ML-HSE06 with spin–orbit coupling gives Al0.625Ga0.375As/InP on GaAs(001) (remark: this method failed a lab check) a CBM of InP relative to Al0.625Ga0.375As of -0.50 eV.
ML-HSE06 with spin–orbit coupling gives InP/Al0.3125Ga0.6875As0.1875Sb0.8125 on In0.625Ga0.375P(110) (remark: this method failed a lab check) a CBM of Al0.3125Ga0.6875As0.1875Sb0.8125 relative to InP of 0.23 eV.